compound; symmetry; system; theory; defect formation energy [eV]
monoclinic SrNiSi2O6; C2/c; neutral V_O, O-rich chemical potentials; ML-r2SCAN+U; 5.91
tetragonal CoGaS2; I-42d; neutral V_Co, Co-rich chemical potentials; ML-r²SCAN; 1.28
monoclinic Ba2InF7; P21/c; neutral V_Ba, Ba-rich chemical potentials; ML-r²SCAN; 14.68
Ba2HIO6; Cm; neutral O vacancy, O-rich; ML-r2SCAN+U; 1.10
Dy4GeTe3; Cmmm; neutral Te vacancy, Te-rich; ML-r2SCAN+rVV10; 4.30
Cs4Cu2Cd5S8; C2; neutral Cu vacancy, Cu-rich; ML-r2SCAN+rVV10; 0.78
monoclinic Na11AgBiV3O16; Cm; neutral Vac_O, O-rich chemical potentials; ML-r2SCANh; 1.42
triclinic ScCr2Te3Se3; P1; neutral V_Sc, Sc-rich chemical potentials; ML-r²SCAN; 5.60
triclinic KPaTe3; P-1; neutral V_Te, Te-rich chemical potentials; ML-r²SCAN; 2.15
hexagonal ScAlV2N2; P63/mmc; neutral Vac_N, N-rich chemical potentials; ML-r²SCAN; 3.84
triclinic Ag4Te6Se4N6O17; P1; neutral V_N, N-rich chemical potentials; ML-r²SCAN; 0.73
monoclinic NbVPSe6; C2/m; neutral Vac_V, V-rich chemical potentials; ML-r2SCAN+rVV10; 3.65
cubic Zr8N7; Fm-3m; neutral V_N, N-rich chemical potentials; ML-r²SCAN; 3.17
monoclinic CuCrTiO4; P21; neutral V_O, O-rich chemical potentials; ML-r²SCAN; 4.62
double perovskite Ca2FeSbO6; -; neutral V_O, O-rich chemical potentials; ML-r2SCAN+U; 4.21
rhombohedral BiOF; R3; neutral V_O, O-rich chemical potentials; ML-r²SCAN; 3.86